Estimates, from a fitted model

# ML-estimated shear modulus [GPa]
NdY₂ | 20
Ni₄Sb₁₁.₃₉Sn₀.₆₁ (Im3̄, #204) | 43
YFe₂C₂ | 79
Cd₂Si | 33
Ni₀.₆Pt₀.₄ | 80
S₆Sn₅ | 19
ScSe₃ (Pm3̄m, #221) | 23
NaHgI₂Cl | 5.9
CrMoFe | 90
Zr0.2Hf0.8O2 (Fm-3m) | 110